Estimated by a model fitted to DFT

The nearest-neighbour pair of a single Li atom replacing Al and one Sc atom in place of a host Al atom in alpha-Al2O3 was studied in ML-predicted HSE06 (remark: shallow levels aren't counted), where its (+1/0) level measured from the valence band maximum equals 0.73 eV.
Within ML-estimated HSE06, B on In's site next to Ga on P's site in zinc-blende InP is found to have a pair binding energy for a Fermi level at the conduction band's bottom of 0.35 eV.
The 0 state of S in interstitial configuration in rhombohedral YOF was studied in ML-estimated HSE06, where its hopping barrier for long-range diffusion equals 1.08 eV.
Within estimated HSE06, a complex of a single N interstitial and an extra Ni atom between lattice sites at nearest-neighbour separation in β-Ga2O3 is found to have a binding energy (positive if they attract) (between neutral defects) of 1.56 eV.
A complex of the Zr-on-Si substitution and a vacancy on the Si sublattice at nearest-neighbour separation in hafnon, HfSiO4 was studied in surrogate HSE06 (remark: shallow levels aren't counted), where its transition level below conduction band (0/-1) equals 4.97 eV.
Within ML-predicted HSE06, the K interstitial as a nearest neighbour of an extra F atom between lattice sites in diamond is found to have a binding energy when E_F lies at mid-gap of 1.59 eV.
Within ML-predicted HSE06, Cd on Ge's site next to Ga on Ge's site in quartz-type GeO2 (remark: shallow levels aren't counted) is found to have a ε(-2/-3) − E_V of 3.81 eV.
Within ML-estimated HSE06, Na at an interstitial site as a nearest neighbour of substitutional C on the O site in monoclinic HfO2 is found to have a charge-conserving binding energy for C_O(+1) + Na_i(+1) → C_O–Na_i(+2) of 0 eV.
Al on Si's site next to Zn on Si's site in α-quartz SiO2 (space group P3221) was studied in ML-estimated HSE06 (remark: shallow levels aren't counted), where its E(-2/-3) − E_VBM equals 4.51 eV.
Within ML-r2SCAN, substitutional Cr on the Cu sublattice diffusing with a Cu vacancy in Cu (fcc) is found to have an energy barrier for diffusion (excluding formation) of 0.79 eV.
Within estimated HSE06, the Zn-on-Mg substitution next to a single Br atom replacing O in rock-salt MgO (remark: shallow levels aren't counted) is found to have an energy of the +1/0 transition below the conduction band bottom of 0.86 eV.
Within ML-HSE06, the Ca_Zn-Mn_i pair in zinc-blende ZnS is found to have a fixed-charge binding energy (q = +1) of 0.22 eV.